# Surrogate-model predictions for known or invented materials (not simulated directly)

CoMoCr4 (F-43m, #216)
functional: ML-r²SCAN
ε2 at 0.75 eV excluding the intraband (Drude) term: 66

Be3Co7 (C2/m, #12)
functional: ML-r²SCAN
ε2 at 0.75 eV excluding the intraband (Drude) term: 48.8

La2Cu2AsP (P-6m2, #187)
functional: ML-r²SCAN
ε2 at 0.75 eV excluding the intraband (Drude) term: 1.55

Ba6Y2Au (C2/m, #12)
functional: ML-r²SCAN
ε2 at 0.75 eV excluding the intraband (Drude) term: 34.7

La2Rh3IrSi4 (P-4m2)
functional: ML-r²SCAN
ε2 at 0.75 eV excluding the intraband (Drude) term: 35.5

InRhAl (Amm2, #38)
functional: ML-r²SCAN
ε2 at 0.75 eV excluding the intraband (Drude) term: 25.2

Ag6PdGa (P4/mmm)
functional: ML-r²SCAN
ε2 at 0.75 eV excluding the intraband (Drude) term: 43.5

SrY5Ag6 (Cmmm, #65)
functional: ML-r²SCAN
ε2 at 0.75 eV excluding the intraband (Drude) term: 44.9

Nb2ZnGa2Si3 (P-4m2, #115)
functional: ML-r²SCAN
ε2 at 0.75 eV excluding the intraband (Drude) term: 20.7

BaSr2Mn9Ge6 (P-31m, #162)
functional: ML-r²SCAN
ε2 at 0.75 eV excluding the intraband (Drude) term: 20.0

NbGaSi (Cmcm, #63)
functional: ML-r²SCAN
ε2 at 0.75 eV excluding the intraband (Drude) term: 20.0

Pt12Ge5 (I4/m)
functional: ML-r²SCAN
ε2 at 0.75 eV excluding the intraband (Drude) term: 49.8

CaMn8Te16 (P-3m1, #164)
functional: ML-r²SCAN+rVV10
ε2 at 0.75 eV excluding the intraband (Drude) term: 27.6

Mg2NbRh2 (Cmmm, #65)
functional: ML-r²SCAN
ε2 at 0.75 eV excluding the intraband (Drude) term: 41.6

Rh3In2Bi2 (C2/m)
functional: ML-r²SCAN+rVV10
ε2 at 0.75 eV excluding the intraband (Drude) term: 44.4

La4Mn9Ni12Sn8Ge2 (P2/m)
functional: ML-r²SCAN
ε2 at 0.75 eV excluding the intraband (Drude) term: 35.7

TiY3Ru4 (P4/mmm, #123)
functional: ML-r²SCAN
ε2 at 0.75 eV excluding the intraband (Drude) term: 16.0

Ni6Zn5Al (C2/m)
functional: ML-r²SCAN
ε2 at 0.75 eV excluding the intraband (Drude) term: 19.6

IrFe2Ge2 (Cmmm, #65)
functional: ML-r²SCAN
ε2 at 0.75 eV excluding the intraband (Drude) term: 35.5

Cu5Ge (C2/m, #12)
functional: ML-r²SCAN
ε2 at 0.75 eV excluding the intraband (Drude) term: 41.5

VNi9In2 (P4/mmm, #123)
functional: ML-r²SCAN
ε2 at 0.75 eV excluding the intraband (Drude) term: 74

Ti2MoCd (Fm-3m)
functional: ML-r²SCAN
ε2 at 0.75 eV excluding the intraband (Drude) term: 47.6

Ca6Ru5Bi (Immm, #71)
functional: ML-r²SCAN
ε2 at 0.75 eV excluding the intraband (Drude) term: 43.7

Sc7In3 (Im-3m)
functional: ML-r²SCAN
ε2 at 0.75 eV excluding the intraband (Drude) term: 40.0